## Cu3CdSi4O12 (Im-3), at 300 K
ML-r²SCAN results
κ$_L$ (isotopically pure): 10.1 W/mK